# Learned estimates of DFT results for known or invented materials

When Ga(010)/RuO₂(110) (rutile type) is calculated with ML-r2SCAN+rVV10 (remark: this method failed a lab check), the separation work is 2.22 J/m^2.
When TiAl(101)/CeO₂(111) (fluorite type) is calculated with ML-r2SCAN+rVV10 (remark: this method failed a lab check), the separation work is 2.48 J/m^2.
We ran ML-r2SCAN+rVV10 on Ca(001)/SrHfO₃(001) (orthorhombic perovskite type) (remark: this method failed a lab check) and found that its separation work is 1.17 J/m^2.
We ran ML-r2SCAN+rVV10 on Pd(111)/MoO₂(1̄01) (tugarinovite type) (remark: this method failed a lab check) and found that its separation work is 1.37 J/m^2.